Estimates from a network trained on simulations for materials that may not exist (not calculations).

Zn2OSe [Cm], N on Se's site by ML-HSE06 (remark: further charges may be stable) => E(0/-) - E_VBM 0.30 eV
zirconia(100) [Pca2₁] covered by silicon carbide (111)B [F4̄3m] by ML-r2SCAN+rVV10 (remark: this method failed a lab check) => interfacial work of separation 2.83 J m⁻²
film of calcium titanium silicate (100) [P2₁/c] on Ga₂AsP(100) [P4̄m2] [zincblende (110)] by ML-r2SCAN+rVV10 with HSE06 band edges => ΔE_v (CaTiSiO₅ relative to Ga₂AsP) -3.99 eV
B₄Mo₃Ru₅W₂ [P4̄m2, tetragonal], ruthenium vacancy migration, path: the easiest by ML-r2SCAN on a learned potential's paths => migration energy ΔE_m 3.06 eV
Mg4Mn3Se5S2 [P4/mmm] by ML-r2SCAN => estimated bandgap 1.64 eV
IrSbSe [P2₁3, cubic], selenium vacancy migration, ion charge: -2, path: the easiest by ML-HSE06 on a learned potential's paths => migration energy ΔE_m 3.23 eV
Ta4S9Br8 [I4mm] by ML-HSE06 => estimated bandgap 2.08 eV
Zr₁₅Sn₃Bi₁₆ [P1, triclinic] by ML-r2SCAN => estimated bandgap 0.00 eV
amorphous In34Sn35Mg19W12 oxide by ML-r2SCAN+rVV10 (remark: a learned potential made the glass) => modulus of elasticity in tension 108 GPa
Ga₃ON₂ [Immm, orthorhombic], (001) face by ML-RPBE => RPBE ΔE_ads(*N) 1.50 eV
glassy barium yttrium tantalum oxide (Ba₀.₅₇Y₀.₂₄Ta₀.₁₉O₁.₄₀₅) by ML-r2SCAN with HSE06's shift (remark: a learned potential made the glass; this method failed a lab check) => estimated optical band gap E_g from the Tauc plot 4.74 eV
MnNb₃S₆ [P6₃22, hexagonal] by ML-HSE06 => estimated bandgap 0.00 eV
KY3F10 [Fm-3m], Mg on Y's site by ML-HSE06 (remark: further charges may be stable) => E(0/-) - E_VBM 1.71 eV
glassy Sb-S (49 at.% S, balance Sb) by ML-r2SCAN with HSE06's shift (remark: a learned potential made the glass; this method failed a lab check) => estimated optical band gap E_g from the Tauc plot 1.05 eV
PtRhCu₃ [Cc, monoclinic] by ML-r2SCAN => E_form -0.05 eV/atom
YPt3 on SiGe(110) by ML-r2SCAN => interface energy -0.34 J m⁻²
Ba₅Nd₂FeMo₂O₁₄ [P1̄, triclinic] by ML-r2SCAN+U => effective mass (holes) 7.6 mₑ
double perovskite NaBa₂ReO₆ by ML-r2SCAN+rVV10 => E_form -2.61 eV/atom
amorphous silicon titanium magnesium oxide (Ti/(Si+Ti+Mg) = 0.34, Mg/(Si+Ti+Mg) = 0.17) by ML-HSE06 (remark: a learned potential made the glass) => estimated electronic gap counting tail states 4.39 eV
Ca₃AlSb₃ [Cmce, orthorhombic] by ML-HSE06 => estimated bandgap 0.90 eV
Pd₂As/SiGe(110) contact by ML-r2SCAN with HSE06 band edges (remark: this method failed a lab check) => barrier height Φ_Bn 0.77 eV
crystalline V₃Nb on top of a-HfO₂ by ML-r2SCAN (remark: a learned potential made the glass) => work of separation with slabs frozen at the interface geometry 3.63 J m⁻²
glassy S-As-Ge (24 at.% As and 15 at.% Ge, balance S) by ML-r2SCAN+D3 (remark: a learned potential made the glass) => formation energy -0.16 eV/atom
cadmium selenide–In₀.₉₃₇₅Ga₀.₀₆₂₅P₀.₃₁₂₅Sb₀.₆₈₇₅ heterointerface, pseudomorphic on GaSb(001) by ML-HSE06 + SOC (remark: this method failed a lab check) => ΔE_v (CdSe relative to In₀.₉₃₇₅Ga₀.₀₆₂₅P₀.₃₁₂₅Sb₀.₆₈₇₅) -1.35 eV